Machine-learning estimates, not calculations

At the ML-predicted r²SCAN+rVV10 level, Pd (111) deposited on Co-ended CoSi (111) (remark: this method has passed no lab check, and failed one on pairs that react) shows a work of separation of 3.9 J/m². At the ML-predicted r²SCAN+rVV10 level, CuAu (101) deposited on rutile-type GeO2 (100) (remark: this method failed a lab check: a work of adhesion's change between two substrates) shows a work of separation of 0.6 J/m². According to ML-predicted r²SCAN+rVV10, KSmS2 (10-14) on monoclinic Ga2O3 (100) has a work of separation of 0.5 J/m². According to ML-predicted r²SCAN+rVV10, Fm-3m Ni(100) on I4/mcm Zr2Si(101) has a work of separation of 3.8 J/m². At the ML-predicted r²SCAN+rVV10 level, Pmmn RuB2(110) on P63/mmc Ti2AlC(0001) shows a work of separation of 5.6 J/m². At the ML-predicted r²SCAN+rVV10 level, NiSi (011) on FeNi3 (100) shows a work of separation of 3.9 J/m². According to ML-predicted r²SCAN+rVV10, SrGa4O7 (110) on BaO (100) has a work of separation of 1.4 J/m². According to ML-predicted r²SCAN+rVV10, Y5Ge3 (0001) on NbIr (101) has a work of separation of 2.8 J/m². According to ML-predicted r²SCAN+rVV10, P-6m2 LiPd(10-10) on Fm-3m Fe3Al(100) has a work of separation of 3.4 J/m². According to ML-predicted r²SCAN+rVV10, PrOI (001) on AlGaN2 (100) [wurtzite (11-20)] has a work of separation of 0.3 J/m². According to ML-predicted r²SCAN+rVV10, Cd (0001) deposited on ZnAl2O4 (001) (remark: this method failed a lab check: a work of adhesion's change between two substrates) has a work of separation of 0.5 J/m². According to ML-predicted r²SCAN+rVV10, BaZnF4 (110) on BaMg2Sb2 (10-11) has a work of separation of 0.9 J/m². At the ML-predicted r²SCAN+rVV10 level, LaMg3 (111) on Cu3Au (111) shows a work of separation of 2.8 J/m². According to ML-predicted r²SCAN+rVV10, cubic ZnS (110) on ZrSiO4 (100) has a work of separation of 0.3 J/m². According to ML-predicted r²SCAN+rVV10, Ni (111) on CoSn2 (100) has a work of separation of 2.4 J/m². According to ML-predicted r²SCAN+rVV10, cubic CdSe (100) on MgSe (100) has a work of separation of 0.4 J/m².